Rough figures, taken from calculations and perturbed at random

approximate HSE06 predicts that the Ca_Hf-N_O complex in baddeleyite-type HfO2 has an energy gain upon Ca_Hf(-2) + N_O(0) → Ca_Hf–N_O(-2) of -0.01 eV.
approximate HSE06 predicts that the nearest-neighbour configuration of a vacancy left by a missing Ga atom and substitutional Mg on the Ga site in β-Ga2O3 (remark: Mg_Ga–v_Ga(-4) may not be converged; Mg_Ga–v_Ga can rearrange into a lower defect; v_Ga can rearrange into a lower defect) has a pair binding energy for a Fermi level at the conduction band's bottom of -1.03 eV.
approximate HSE06 gives the P_Ge-V_Ge complex in diamond-cubic Ge [Fd-3m] a complex binding energy for total charge 0 of 0.49 eV.
approximate HSE06 gives N occupying one O site adjacent to substitutional Ca on the Zr site in monoclinic ZrO2 a binding energy associated with Ca_Zr(-2) + N_O(-1) → Ca_Zr–N_O(-3) of -0.99 eV.
approximate HSE06 gives N substituting for O next to a W_Hf substitution in Hf0.5Zr0.5O2 in hafnia's polar orthorhombic form, with Hf and Zr in alternate (001) planes (remark: a level of N_O–W_Hf may be missing) an energy lowering upon pairing, N_O(-1) + W_Hf(0) → N_O–W_Hf(-1) of 0.57 eV.
approximate HSE06 predicts that C on Si's site next to N on O's site in quartz (SiO2) [P3221] (remark: the host may rearrange around C_Si–N_O(+1)) has a charge-conserving binding energy for C_Si(0) + N_O(+1) → C_Si–N_O(+1) of 1.81 eV.
approximate HSE06 predicts that Se on Si's site next to Se on Si's site in silicon has a fixed-charge binding energy for Se_Si(0) + Se_Si(+1) → Se_Si–Se_Si(+1) of 1.71 eV.
approximate HSE06 predicts that a Ge_La substitution next to substitutional Si on the La sublattice in hexagonal La2O3 [P-3m1] (remark: some electrons of Ge_La–Si_La(-4) may be the host's own; Ge_La–Si_La(-4) may not be converged; the host may rearrange around Ge_La–Si_La(-4)) has a binding energy (positive if they attract) (Ge_La(-3) + Si_La(-1) → Ge_La–Si_La(-4)) of -0.39 eV.
approximate HSE06 gives Al on Ga's site next to Ge on Ga's site in wurtzite GaN [P63mc] an energy lowering upon pairing, Al_Ga(0) + Ge_Ga(+1) → Al_Ga–Ge_Ga(+1) of 0.04 eV.
approximate HSE06 gives Zn replacing a Ga atom paired with Zn replacing a Ga atom in zinc-blende GaP [F-43m] a E_B (neutral) of -0.13 eV.
approximate HSE06 predicts that the Li_Al substitutional defect immediately neighbouring Hf occupying one Al site in 2H-AlN has a binding energy of the complex formed via Hf_Al(+1) + Li_Al(-1) → Hf_Al–Li_Al(0) of 0.89 eV.
approximate HSE06 predicts that the nearest-neighbour configuration of the Ga monovacancy and Sn on the Ga sublattice in InGaZnO4 [P2/m] (an ordered alloy) (remark: v_Ga can rearrange into a lower defect) has a pair binding energy at total charge -2 of 1.43 eV.
approximate HSE06 gives a single Ga atom replacing Al paired with an empty Al lattice site at nearest-neighbour distance in θ-Al2O3 a binding energy for Ga_Al(0) + v_Al(0) → Ga_Al–v_Al(0) of -0.26 eV.
approximate HSE06 predicts that Sc substituting for Mg next to Sc replacing a Mg atom in MgO [Fm-3m] has an association energy for Sc_Mg(0) + Sc_Mg(0) → Sc_Mg–Sc_Mg(0) of 1.45 eV.
approximate HSE06 predicts that Al substituting for Si paired with one O atom in place of a host N atom at nearest-neighbour distance in sinoite (Si2N2O) has a binding energy (positive if they attract) (between neutral defects) of 5.34 eV.
approximate HSE06 predicts that a complex of B on the C site and Be substituting for Si in 4H-SiC (remark: B_C–Be_Si can rearrange into a lower defect) has a pair binding energy at total charge -2 of 0.25 eV.
approximate HSE06 predicts that a complex of tin substituting for indium and a V_In vacancy in bixbyite In2O3 has an energy released by the reaction Sn_In(+1) + v_In(-3) → Sn_In–v_In(-2) of 1.47 eV.
approximate HSE06 gives one C atom in an interstitial position in the first coordination shell of a single H interstitial in C [Fd-3m] a binding energy (positive if they attract) (between neutral defects) of 3.42 eV.